Machine-learning estimates, not calculations

With surrogate r2SCAN+rVV10, we obtain for Pm-3m SrMg(100) on P63/mmc Pt2B(0001) a work of separation of 3.13 J/m^2.
Calculations on the LaPb$_{3}$ (110)/Rh (111) interface with surrogate r2SCAN+rVV10 yield a work of separation of 2.86 J/m^2.
Calculations on the ScSb (100)/CaZnF$_{4}$ (001) interface with surrogate r2SCAN+rVV10 (remark: this method failed a lab check: work of separation) yield a work of separation of 0.67 J/m^2.
Calculations on the Ta$_{2}$N (10$\bar{1}$0)/cubic LaAlO$_{3}$ (110) interface with surrogate r2SCAN+rVV10 (remark: this method failed a lab check: work of separation) yield a work of separation of 2.25 J/m^2.
Calculations on the CoSi$_{2}$ (111)/ScGe (010) interface with surrogate r2SCAN+rVV10 yield a work of separation of 2.23 J/m^2.
Calculations on Fd-3m LaPt2(111) on Pm-3m VIr3(111) with surrogate r2SCAN+rVV10 yield a work of separation of 3.79 J/m^2.
With surrogate r2SCAN+rVV10, we obtain for the IrGe$_{4}$ (10$\bar{1}$1)/IrO$_{2}$ (110) interface a work of separation of 2.18 J/m^2.
With surrogate r2SCAN+rVV10, we obtain for Pca21 HfO2(110) on R-3m LiCoO2(0001) a work of separation of 1.97 J/m^2.
Calculations on R-3m Ti5Al2C3(0001) on F-43m BN(111)B with surrogate r2SCAN+rVV10 (remark: this method failed a lab check: work of separation) yield a work of separation of 4.06 J/m^2.
Calculations on the Sm$_{2}$O$_{2}$Te (103)/CaMg$_{2}$As$_{2}$ (10$\bar{1}$1) interface with surrogate r2SCAN+rVV10 yield a work of separation of 0.89 J/m^2.
Calculations on the ScPdSb (110)/cubic ZnS (110) interface with surrogate r2SCAN+rVV10 yield a work of separation of 0.94 J/m^2.
Calculations on Fd-3m HfW2(110) on Pa-3 MgSe2(110) with surrogate r2SCAN+rVV10 (remark: this method failed a lab check: work of separation) yield a work of separation of 3.63 J/m^2.